# Properties predicted by machine learning

With ML-hybrid DFT (HSE06), we obtain for the point defect Sn_In in InP [P63mc] (remark: further charges may be stable) a (0/+) thermodynamic transition level above the valence band edge of 1.5 eV.
With ML-DD-RSH-CAM, we obtain for the point defect Al_Ge in GeO2 [P42/mnm] (remark: further charges may be stable) a (0/+) thermodynamic transition level above the valence band edge of 0.6 eV.
With ML-hybrid DFT (HSE06), we obtain for the point defect Mo_O in Nb2Mo3O14 [Imm2] (remark: further charges may be stable) a (0/+) thermodynamic transition level above the valence band edge of 3.0 eV.
With ML-DD-RSH-CAM, we obtain for As on Ge's site in Ca7GeN6 [Pbcn] (remark: further charges may be stable) a (0/+) thermodynamic transition level above the valence band edge of 3.0 eV.
Calculations on P on Al's site in Ca2Al2Hf2O9 [Pbcn] with ML-r2SCAN with HSE06 band edges (remark: further charges may be stable) yield a (0/+) thermodynamic transition level above the valence band edge of 5.2 eV.
With ML-r2SCAN with HSE06 band edges, we obtain for the point defect F_Se in Ca5SeS4 [C2/m] (remark: further charges may be stable) a (0/+) thermodynamic transition level above the valence band edge of 3.2 eV.
Calculations on K on Ca's site in CaAl2O(BO3)2 [R-3c] with ML-r2SCAN with HSE06 band edges (remark: further charges may be stable) yield a (0/+) thermodynamic transition level above the valence band edge of 0.4 eV.
Calculations on the point defect La_Sr in Ag2SrSiS4 [Pmn21] with ML-DD-RSH-CAM (remark: further charges may be stable) yield a (0/+) thermodynamic transition level above the valence band edge of 2.8 eV.
With ML-r2SCAN+rVV10 with HSE06 band edges, we obtain for the point defect Be_i in Be2SrSe3 [Cc] (remark: further charges may be stable) a (0/+) thermodynamic transition level above the valence band edge of 2.5 eV.
Calculations on the point defect v_N in La2TiN3H [Immm] with ML-hybrid DFT (HSE06) (remark: further charges may be stable) yield a (0/+) thermodynamic transition level above the valence band edge of 1.1 eV.
With ML-r2SCAN with HSE06 band edges, we obtain for the point defect Al_Ti in TiSnO4 [Cm] (remark: further charges may be stable) a (0/+) thermodynamic transition level above the valence band edge of 0.5 eV.
With ML-r2SCAN+rVV10 with HSE06 band edges, we obtain for the point defect S_As in Al3ZnHg2As3S3 [Cc] (remark: further charges may be stable) a (0/+) thermodynamic transition level above the valence band edge of 1.7 eV.
Calculations on the point defect Fe_Zn in ZnS [R3m] with ML-hybrid DFT (HSE06) (remark: further charges may be stable) yield a (0/+) thermodynamic transition level above the valence band edge of 0.7 eV.
Calculations on the point defect La_Ca in CaBi2O4 [C2/m] with ML-r2SCAN with HSE06 band edges (remark: further charges may be stable) yield a (0/+) thermodynamic transition level above the valence band edge of 3.0 eV.
With ML-r2SCAN with HSE06 band edges, we obtain for the point defect v_As in SrCaBe4As2P2 [I4mm] (remark: further charges may be stable) a (0/+) thermodynamic transition level above the valence band edge of 1.2 eV.
With ML-r2SCAN with HSE06 band edges, we obtain for the point defect Ir_O in CaGeO3 [Pnma] (remark: further charges may be stable) a (0/+) thermodynamic transition level above the valence band edge of 2.5 eV.
Calculations on Nb on Zr's site in Zr3N4 [I-43d] with ML-hybrid DFT (HSE06) (remark: further charges may be stable) yield a (0/+) thermodynamic transition level above the valence band edge of 1.6 eV.
With ML-r2SCAN+rVV10 with HSE06 band edges, we obtain for the point defect Cl_S in SnHg2S3 [Imm2] (remark: further charges may be stable) a (0/+) thermodynamic transition level above the valence band edge of 0.7 eV.
Calculations on the point defect La_K in KBe4P3 [P4/mmm] with ML-hybrid DFT (HSE06) (remark: further charges may be stable) yield a (0/+) thermodynamic transition level above the valence band edge of 1.4 eV.
With ML-DD-RSH-CAM, we obtain for the point defect H_i in α-ZrW2O8 (remark: further charges may be stable) a (0/+) thermodynamic transition level above the valence band edge of 5.1 eV.
Calculations on Se vacancy in RuAsSe [P21/c] with ML-r2SCAN with HSE06 band edges (remark: further charges may be stable) yield a (0/+) thermodynamic transition level above the valence band edge of 0.5 eV.
With ML-r2SCAN with HSE06 band edges, we obtain for P on Si's site in ZnSiP2 [I-42d] (remark: further charges may be stable) a (0/+) thermodynamic transition level above the valence band edge of 1.8 eV.
With ML-DD-RSH-CAM, we obtain for F on O's site in CaSO4 [Cmcm] (remark: further charges may be stable) a (0/+) thermodynamic transition level above the valence band edge of 5.3 eV.
With ML-r2SCAN with HSE06 band edges, we obtain for the point defect v_Pt in PtP2 [Pa-3] (remark: further charges may be stable) a (0/+) thermodynamic transition level above the valence band edge of 0.2 eV.